{"formula": "Li2O(110) covered by Pb(001)", "xc": "ML-r²SCAN+rVV10 with HSE06 band edges", "electron injection barrier [eV]": 3.84}
{"formula": "OsB2(110) covered by Pd(111)", "xc": "ML-r²SCAN+rVV10", "remark": "this method failed a lab check", "W_sep [J m-2]": 4.07}
{"formula": "LuTa7Cd3O22", "sg": "P212121, #19", "xc": "ML-r2SCAN", "electron band mass [m₀]": 1.41}
{"formula": "AlN(10-10)–YAu interface", "xc": "ML-r2SCAN", "interfacial energy [J m-2]": 1.14}